Compound & Space group & Case & Theory & Migration energy ΔEm [eV] \\
\hline
C₁₂H₁₄AgN₇O₃ & C2/c & Nᵢ diffusion, ion charge: 2, path: the easiest & ML-HSE06 on a learned potential's paths & 0.80 \\